A fitted model's guesses for materials that may not exist (not calculations):

[ML-r2SCAN+rVV10 with HSE06 band edges] Ga(010) on In2O3(110) (bixbyite structure): n-type SBH = -0.4 eV
[ML-r2SCAN+rVV10 with HSE06 band edges] Cu3Au(111)–SrSnO3(001) interface: n-type SBH = 0.5 eV
[ML-r2SCAN+rVV10 with HSE06 band edges] TiAl(101)–YPO4(100) interface: n-type SBH = 3.1 eV
[ML-r2SCAN+rVV10 with HSE06 band edges] CuAu(101)–BP(110) interface: n-type SBH = 1.3 eV
[ML-r2SCAN+rVV10 with HSE06 band edges] Cu3Au(111)–Li3PO4(110) interface: n-type SBH = 4.9 eV
[ML-r2SCAN+rVV10 with HSE06 band edges] Sc(0001)–β-gallia-structured Al2O3(100) interface: n-type SBH = 1.5 eV
[ML-r2SCAN+rVV10 with HSE06 band edges] Al(001)–AlF3(10−10) interface: n-type SBH = 2.1 eV
[ML-r2SCAN+rVV10 with HSE06 band edges] Al3Sc(111)–Na2O(110) interface: n-type SBH = 0.1 eV
[ML-r2SCAN+rVV10 with HSE06 band edges] Co(0001) on ZnF2(110) (rutile structure): n-type SBH = 1.7 eV
[ML-r2SCAN+rVV10 with HSE06 band edges] Pb(001)–BaWO4(001) interface: n-type SBH = 2.1 eV
[ML-r2SCAN+rVV10 with HSE06 band edges] Tl(0001)–ThO2(110) interface: n-type SBH = 3.0 eV
[ML-r2SCAN+rVV10 with HSE06 band edges] Pt(001)–MgCO3(10−14) interface: n-type SBH = 3.6 eV
[ML-r2SCAN+rVV10 with HSE06 band edges] Rh(001)–SnO2(110) interface: n-type SBH = 0.1 eV
[ML-r2SCAN+rVV10 with HSE06 band edges] Zn(0001) on Sr-ended SrZrO3(101) (orthorhombic perovskite structure): n-type SBH = 1.8 eV
[ML-r2SCAN+rVV10 with HSE06 band edges] In(101)–KBr(110) interface: n-type SBH = 2.2 eV
[ML-r2SCAN+rVV10 with HSE06 band edges] Mg(0001)–Y2O3(110) interface: n-type SBH = 1.5 eV
[ML-r2SCAN+rVV10 with HSE06 band edges] Cu3Au(111) on Na2O(111) (antifluorite structure): n-type SBH = 2.6 eV
[ML-r2SCAN+rVV10 with HSE06 band edges] Sn(100)–MgSiN2(100) interface: n-type SBH = 3.2 eV
[ML-r2SCAN+rVV10 with HSE06 band edges] Sb(0001)–SrF2(110) interface: n-type SBH = 5.1 eV
[ML-r2SCAN+rVV10 with HSE06 band edges] Tl(0001)–YF3(111) interface: n-type SBH = 3.7 eV
[ML-r2SCAN+rVV10 with HSE06 band edges] Cu(001)–β-silicon nitride-structured Si3N4(0001) interface: n-type SBH = 3.8 eV
[ML-r2SCAN+rVV10 with HSE06 band edges] TiAl(101) on LiCl(110) (rock salt structure): n-type SBH = 3.0 eV
[ML-r2SCAN+rVV10 with HSE06 band edges] Zr(0001)–diamond-structured C(001) interface: n-type SBH = 4.1 eV
[ML-r2SCAN+rVV10 with HSE06 band edges] Co(0001)–Bi2O3(010) interface: n-type SBH = 1.2 eV